Estimates for ideal, clean interfaces

surrogate r²SCAN+rVV10 gives tetragonal CoPt(101) on top of hexagonal LaSeF(0001) (remark: this method failed a lab check: work of separation) a work of separation per unit area of 1.1 J/m².

surrogate r²SCAN+rVV10 gives C49 ZrSi₂(010) on top of tetragonal Ti₂N(110) a work of separation per unit area of 4.2 J/m².

surrogate r²SCAN+rVV10 predicts that P6/mmm TiB2(10-11) on Fm-3m MgO(100) (remark: this method failed a lab check: work of separation) has a work of separation per unit area of 0.8 J/m².

surrogate r²SCAN+rVV10 predicts that cubic MgAg(100) on top of orthorhombic SrHfO₃(001) (remark: this method failed a lab check: work of separation) has a work of separation per unit area of 1.3 J/m².

surrogate r²SCAN+rVV10 gives cubic SrMg(100) on top of tetragonal AlInP₂(001) [zincblende (100)] (remark: this method failed a lab check: work of separation) a work of separation per unit area of 1.8 J/m².

surrogate r²SCAN+rVV10 predicts that tetragonal BaWO₄(001) on top of orthorhombic SrSnO₃(101) has a work of separation per unit area of 1.3 J/m².

surrogate r²SCAN+rVV10 predicts that fcc Ag(111) on top of cubic LaZn(110) has a work of separation per unit area of 2 J/m².

surrogate r²SCAN+rVV10 gives CuPd(110) on HfO2(001) (baddeleyite structure) (remark: this method failed a lab check: a work of adhesion's change between two substrates) an interface separation energy of 1.4 J/m².

surrogate r²SCAN+rVV10 gives bcc Mo(100) on top of monoclinic LuNbO₄(110) (remark: this method failed a lab check: work of separation) a work of separation per unit area of 1.6 J/m².

surrogate r²SCAN+rVV10 predicts that hexagonal Ru(10-10) on top of cubic ScAs(100) has a work of separation per unit area of 3.1 J/m².

surrogate r²SCAN+rVV10 predicts that tetragonal PbTiO₃(100) on top of orthorhombic LaGaO₃(100) has a work of separation per unit area of 1.9 J/m².

surrogate r²SCAN+rVV10 predicts that hexagonal MoC(10-10) on top of rutile RuO₂(110) has a work of separation per unit area of 2.5 J/m².